Estimates, from a fitted model

# ML-estimated C11 [GPa]; ML-estimated melting temperature T_m [K]; ML-estimated modulus of rigidity [GPa]
Zr₀.₃₈V₀.₆₂ [#229]: 140 1708 25.1
Pd₀.₉₇Ag₀.₀₃: 230 1773 46.8
In₀.₁Sc₀.₉N: 400 2589 149
Mg₀.₆₄Dy₄.₃₆Co: 76 1083 23.5
Sr4CuRe2O12: 200 1655 46.7
Ta₀.₇₅Ga₀.₂₅: 320 2208 69
Al₃As₇Cd₆: 90 1170 27.3
MgSn: 69 782 16.3
Be₂GeS₄: 110 1478 38.1
I₆K₂Se: 19 658 5.7
Cl₃P₄.₃₇Te₂.₆₃ [#229]: 40 586 10.3
Nb3.74Al0.26 [Pm-3n]: 250 2215 37.3
Cl₈H₃MgNd: 34 493 8.7
rhodium(III) bromide (RhBr₃): 44 730 13.4
Co₂₉Mn₁₀Si₄Sm₃: 220 1546 77
Rh0.2Ir0.8: 554 2439 208
H₈K₃V: 31 752 10.9
Ir₀.₈Co₀.₂ [#225]: 503 2164 189
Ir₀.₂Ru₀.₈O₂: 390 1727 100
Mo₂Pd₁₀Tb [#139]: 260 1659 69
Ti₀.₈Ni₁.₂: 210 1438 44.3
InS₄Sb: 48 902 15.2
HoS₄V: 100 1489 23.2
Zr0.5Hf0.5: 150 2086 43.9
Fe₀.₄₆Ni₀.₅₄ [#225]: 210 1633 73
F₃KYb: 100 1330 25.5
V₀.₄₁Mo₀.₅₉B₂: 632 2654 212
Cl₁₂Cs₄InSb: 17 755 5.3
F₇Mg₂Rb₃: 100 1149 29.3
TiS₁.₈₅₂₅Se₀.₀₉₇₅: 130 1415 28.7
CdGePt₃Yb₄: 150 1530 33.8
PtTeV₂: 160 1577 35.4